Estimated by a model fitted to DFT

polar orthorhombic HfO2, C_Hf-Ta_Hf complex; surrogate HSE06; pair binding energy (C_Hf(0) + Ta_Hf(+1) → C_Hf–Ta_Hf(+1)) 0.65 eV
β-Ga2O3 (C2/m), interstitial H next to interstitial vanadium (V, which isn't a vacancy); estimated HSE06 (remark: shallow levels aren't counted); (+2/+1) defect level above the top of the valence band 3.61 eV
4H-SiC, B on C's site next to Pt on C's site; surrogate HSE06 (remark: shallow levels aren't counted); +2/+1 level relative to the VBM 0.44 eV
m-ZrO2, complex of substitutional C on the Zr sublattice and Mn in place of one Zr atom; ML-estimated HSE06 (remark: shallow levels aren't counted); transition level above valence band (+5/+4) 0 eV
Hf0.5Zr0.5O2 in hafnia's polar orthorhombic form, with Hf and Zr in alternate (001) planes, first-neighbour pair formed by one Na atom in an interstitial position and a single O vacancy; surrogate HSE06; binding energy (positive if they attract) (v_O(+2) + Na_i(+1) → v_O–Na_i(+3)) 0.02 eV
h-BN (P63/mmc), Sc on B's site next to interstitial F; ML-estimated HSE06 (remark: shallow levels aren't counted); (0/-1) level measured from the valence band maximum 1.53 eV
diamond cubic Si (Fd-3m), Hf on Si's site next to interstitial Be; surrogate HSE06; binding energy associated with Hf_Si(0) + Be_i(+2) → Hf_Si–Be_i(+2) 0.4 eV
sapphire (Al2O3), first-neighbour pair formed by one S atom in place of a host O atom and substitutional Fe on the Al site; ML-predicted HSE06 (remark: shallow levels aren't counted); +1/0 thermodynamic level (from VBM) 2.02 eV